Compound & Space group & Case & Functional & Remark & Result \\
\hline
Co(0001) deposited on BaF$_2$(111) & - & - & ML-r2SCAN+rVV10 & this method failed a lab check & ideal work of separation (W$_{sep}$) 0.55 J m-2 \\
Zn$_3$CaTe$_4$ & Pm$\bar{3}$m & Ca_Zn–Zn_Ca double antisite, charge: 0 & ML-r2SCAN+rVV10 & - & energy cost of swapping two nearby atoms -0.12 eV \\
Ir(001) deposited on MoN-ended MoN(11$\bar{2}$0) & - & - & ML-r2SCAN+rVV10 & this method failed a lab check & ideal work of separation (W$_{sep}$) 4.68 J m-2 \\
cubic NaCl(100) deposited on tetragonal CdSiAs$_2$(110) & - & - & ML-r2SCAN+rVV10 with HSE06 band edges & - & valence band step from the substrate to the film -3.21 eV \\